Sc5Cu2Ge5Pt3 (Pnma), (102) facet / an ML model of the study of adsorption in HSE06 (starting from r2SCAN's structures) / DFT-HSE06 adsorption energy of atomic hydrogen: -0.65 eV
Hf8Pd9Sn7 (F-43m), (110) facet / ML-r2SCAN meta-GGA / work function Φ: 4.20 eV